README: all listed values are machine-learned estimates of what the stated method would give and should not be cited as calculations or measurements. Some random noise has been added.

In this work, the binding energy (positive if they attract) (between neutral defects) for the C_{i}–Mg_{Ge} center in zinc-blende Si0.5Ge0.5 (ordered alloy) at the estimated hybrid DFT (HSE06) level is 2.6 eV.
If estimated r2SCAN+rVV10 is used for an overlayer of Au (111) on Ta$_2$Si (112) (CuAl2 type) with 6.9e14 atoms/cm² of B at the buried interface (remark: this method has passed no lab check, and failed one on pairs that react), the resulting work of separation after relaxation is 2.6 J/m2.
In this work, the relaxed interfacial work of separation for NiAl (110) on Ta$_2$C (01$\bar{1}$1) (anti-CdI2 type) with 1/4 ML of Cr where the two meet (remark: not checked against measurements) at the estimated DFT (r2SCAN) level is about 2.70 J/m2.
Using estimated hybrid DFT (HSE06), we find that the association energy for neutral defects (positive = bound) for Na on Ge's site next to interstitial Na in diamond-cubic Ge (Fd-3m) is about 1.7 eV.
The relaxed separation work (lower of the values for leaving the impurity on the film or on the substrate) for the In (101)/La-terminated La$_2$SiO$_5$ (010) (X1 oxyorthosilicate type) boundary decorated with C at a coverage of 1.08 ML (remark: this method failed a lab check: a work of adhesion's change between two substrates), according to estimated r2SCAN+rVV10, is 0.3 J/m2.
At the estimated hybrid DFT (HSE06) level, the pair binding energy for neutral pair from neutral constituents (positive if bound) for the Auᵢ–Bᵢ pair in tetragonal STO (I4/mcm) is 1.7 eV.
The work of separation (relaxed, with the impurity staying on whichever surface gives the lower energy) obtained with estimated DFT (r2SCAN) for Nb (110)/ZrO$_2$ (101) (tetragonal zirconia structure) with H impurities at 4.4e14 cm⁻² between film and substrate (remark: not checked against measurements) is about 1.5 J/m2.
Based on estimated r2SCAN+rVV10, the impurity-modified work of separation for the Al (111)/Ti-terminated Ti$_5$Si$_3$ (0001) (Mn5Si3 type) junction incorporating C at a dose of 6.3e14 cm^-2 (remark: this method has passed no lab check, and failed one on pairs that react) is estimated at about 2.1 J/m2.
